# Predictions of a model fitted to DFT for materials that may not exist (not first-principles results)

Calculations on Cs3AuGe4 (Pmmn, #59) with ML-r2SCAN yield an Eg (r2SCAN, no SOC) of 1.0 eV.
Calculations on Mn2TeS6 (C2/m, #12) with ML-r2SCAN yield an Eg (r2SCAN, no SOC) of 0.2 eV.
With ML-r2SCAN, we obtain for C4H2Cl5TlO (P6_222, #180) an Eg (r2SCAN, no SOC) of 3.7 eV.
With ML-r2SCAN, we obtain for ZnGaAlTe2Se2 (P1, #1) an Eg (r2SCAN, no SOC) of 1.9 eV.